Output of a DFT surrogate for materials that may not exist:

Formula; Symmetry; Method; Predicted E_g [eV]
beryllium gallium nitride (Be3Ga2N4); Pnna; ML-HSE06 with spin-orbit coupling; 4.0
cesium beryllium chloride (Cs3BeCl5); I4/mcm; ML-HSE06; 6.6
AuBaSe2; R-3m; ML-HSE06; 0.0
TiV3SbO5; P31m; ML-HSE06; 0.0